Task: estimate the ML-r2SCAN+rVV10 result for orthorhombic BiLaSe3 (No. 58).
Answer: mean lattice thermal conductivity with one isotope of each element at 300 K by the Boltzmann equation in r2SCAN 1.17 W/(m K)

Task: estimate the ML-r2SCAN result for amorphous SiO2/HfO2 with a mixed-oxide dipole layer (75% Cs, 25% Tl) (remark: a learned potential made the glass; this method failed a lab check; the HfO2 is largely crystalline).
Answer: threshold shift -2.006 V

Task: estimate the ML-r2SCAN result for BaTa3Sb2AsPb2O18 (Pmn21).
Answer: shear modulus 74 GPa

Task: estimate the ML-r2SCAN+rVV10 result for amorphous In53Zn32Ca8W7 oxide (remark: a learned potential made the glass).
Answer: Young's modulus 97 GPa

Q: What does ML-r2SCAN give for orthorhombic Zr4Ni3Pd (No. 25)?
A: The shear modulus is 34.7 GPa.

Q: What does ML-r2SCAN give for trigonal LiAc(SO4)2 (No. 164)?
A: The mean lattice thermal conductivity with one isotope of each element at 300 K by the Boltzmann equation in r2SCAN is 1.40 W/(m K).

Q: What does ML-r2SCAN give for amorphous SiO2/HfO2 with a mixed-oxide dipole layer (50% Be, 50% Th) (remark: a learned potential made the glass; this method failed a lab check; the HfO2 is largely crystalline)?
A: The threshold shift is -0.206 V.

Q: What does ML-r2SCAN+rVV10 with HSE06 band edges give for P42/mnm ZnF2(100) on I-4 ZnGa2S4(100)?
A: The valence offset (film less substrate) is -2.99 eV.

Task: estimate the ML-r2SCAN with hybrid band edges result for monolayer MoS2 covered by Pr0.6Al0.4O1.5 (remark: a learned potential made the glass; this method failed a lab check; 4f levels left out).
Answer: electron barrier 3.45 eV

Q: What does ML-r2SCAN give for amorphous SiO2/HfO2 with a mixed-oxide dipole layer (75% U, 25% In) (remark: a learned potential made the glass; this method failed a lab check; the HfO2 is largely crystalline)?
A: The threshold shift is -0.174 V.

Task: estimate the ML model of the study of adsorption in HSE06 (starting from r2SCAN+rVV10's structures) result for the (201) surface of monoclinic Ag7Se2S2 (No. 8).
Answer: adsorption energy of O by HSE06 2.41 eV

Task: estimate the ML-r2SCAN result for Ru in dilute solid solution in cubic Ir (No. 225).
Answer: heat of solution from its element -0.16 eV

Q: What does ML-r2SCAN give for Gd2O2(CO3) (Pbcn)?
A: The formation energy is -3.02 eV/atom.

Task: estimate the ML-r2SCAN+D3 result for a-Ga–Sb–Te–S (4 at.% Ga, 10 at.% Sb, 56 at.% Te and 30 at.% S) (remark: a learned potential made the glass).
Answer: formation energy -0.04 eV/atom

Task: estimate the ML-r2SCAN, quasi-harmonic to first order result for FIr6B4 (P6/mmm).
Answer: mean linear thermal expansion at 300 K by r2SCAN 6.1 10⁻⁶/K

Task: estimate the ML-HSE06 result for orthorhombic Ca2Zn2(CN2)N2 (No. 62) (remark: without LO-TO splitting).
Answer: highest zone-center phonon frequency 2119 cm-1